Neither calculated nor measured, every value below is a machine-learned model's estimate of what the named method would find. Some random noise has been added.

The ML-predicted r2SCAN result for the relaxed work of separation (cost per unit area of detaching the film, with the impurity on the more favourable face) of a layer of Tl(0001) on a substrate of O-ended PtCoO2(0001) (delafossite structure) with F at 9.0 atoms per nm² sandwiched between them (remark: not checked against measurements) is about 1.41 J/m².
The short answer is that the ML-predicted r2SCAN interfacial segregation energy (energy at the preferred interface site, taking the semiconductor interior as zero) for a single Ag interstitial sitting between the ZrGe (FeB type) film and the SiGe(001) surface (remark: an idealized interface) is -2.62 eV.
We report the ML-predicted r2SCAN interfacial work of separation for CuPd(110) on β-YF3-type YF3(001) with Mg at 0.43 monolayer coverage between them (remark: not checked against measurements) as 1.49 J/m².
For the neutral complex binding energy for the nearest-neighbour pair of the Be-on-Si substitution and substitutional Na on the Ge site in SiGe, ordered as zinc blende (the real alloy is random), the ML-predicted HSE06 value is 1.76 eV.
Checked the ML-predicted HSE06 binding energy for a defect pair in Ge with an interstitial Mo atom next to the Ta interstitial (remark: all defects neutral) and got 1.6 eV.
For the Zr interstitial adjacent to substitutional F on the C site in 3C-SiC, the ML-predicted HSE06 complex binding energy (sum of the two neutral formation energies minus that of the neutral pair) is 4.03 eV.
For an interface between Ru and SiGe(110) containing S on a host lattice site (remark: an idealized interface), ML-predicted r2SCAN gives the segregation energy per dopant atom as -2.9 eV.
For the segregation energy (dopant energy at the best interface site minus that inside the semiconductor) of Si occupying one Ge site at the junction of Zr3Si2 (U3Si2 type) and Ge(111) (remark: an idealized interface), ML-predicted r2SCAN yields -0.3 eV.
The short answer is that the ML-predicted r2SCAN interface segregation energy for an extra S atom between lattice sites where TaB meets Si(110) (remark: an idealized interface) is -1.71 eV.
In the ML-predicted r2SCAN description of a layer of Na(110) on a substrate of baddeleyite-type ZrO2(111) with N impurities at 4.0e14 cm⁻² sandwiched between them (remark: not checked against measurements), the impurity-modified work of separation is about 0.19 J/m2.
The ML-predicted r2SCAN result for the best-site segregation energy of Sn occupying one Si site at the boundary between Si(111) and a film of Ta5Si3 (relaxed from COD 1528331) (remark: an idealized interface) is about -0.08 eV.
The ML-predicted HSE06 functional places the neutral complex binding energy for the nearest-neighbour pair of the Au adatom and an added Al atom on top of the layer in monolayer MoSe2 at 2.9 eV.
For reference, the ML-predicted r2SCAN energy of segregation (dopant at the optimal interface site minus dopant in the semiconductor) for substitutional Ga on the Si site at the interface between amorphous Y0.6B0.4O1.5 and Si(001) (remark: an idealized interface; a learned potential made the glass) is about 0.3 eV.
Estimated energy of segregation (dopant at the optimal interface site minus dopant in the semiconductor) for B at a site normally held by Ge at the junction of Pd and Ge(001) (remark: an idealized interface) (ML-predicted r2SCAN): -0.59 eV.
Our ML-predicted HSE06 estimate of the defect-pair binding energy for a defect pair in SiGe, ordered as zinc blende (the real alloy is random) with the S interstitial next to Ga occupying one Ge site (remark: all defects neutral) is about 0.6 eV.
Here the binding energy (cost of moving the two defects far apart, all species neutral) for a single vacancy adjacent to a single Hf atom replacing Si in silicon is given by ML-predicted HSE06 as about 3.0 eV.
The interfacial work of separation for Ag(111) in contact with La2SiO5(-101) (X1 oxyorthosilicate structure) across an interface containing Cl at a dose of 7.6e14 cm^-2 (remark: not checked against measurements), according to ML-predicted r2SCAN, is 0.25 J/m².
